| crystal | space group | functional | SOC-corrected r2SCAN band gap [eV] |
|---|---|---|---|
| FrRbTl2Cl4 | I4_1/amd, No. 141 | ML-r2SCAN + SOC | 3.32 |
| C<sub>18</sub>H<sub>16</sub>F<sub>4</sub>Br<sub>2</sub> | P-1 | ML-r2SCAN + SOC | 3.58 |
| Hf<sub>2</sub>AgMgF<sub>11</sub> | I4<sub>1</sub>/a | ML-r2SCAN + SOC | 4.29 |
| ordered Ca<sub>3</sub>Sb<sub>1.5</sub>P<sub>0.5</sub> | P2<sub>1</sub>/c | ML-r2SCAN + SOC | 1.32 |
| Rb3OCl | Pnma | ML-r2SCAN + SOC | 1.48 |
| Y<sub>2</sub>Te<sub>3</sub> | P2<sub>1</sub>/m | ML-r2SCAN + SOC | 0.80 |
| Ba<sub>3</sub>Ge<sub>2</sub>P<sub>4</sub> | C2/c | ML-r2SCAN + SOC | 0.82 |
| YTl<sub>2</sub>NaCl<sub>6</sub> | P2<sub>1</sub>/c | ML-r2SCAN + SOC | 4.40 |